Surrogate-model predictions

We ran ML-HSE06 on Pd on the Si site beside Pd replacing a Si atom in silicon and found that its charge-conserving binding energy for Pd_Si(-1) + Pd_Si(0) → Pd_Si–Pd_Si(-1) is 1.25 eV.

We ran estimated HSE06 on the Al_Zn-K_i complex in InGaZnO4 (space group P2/m) (an ordered alloy) and found that its neutral complex dissociation energy is -0.37 eV.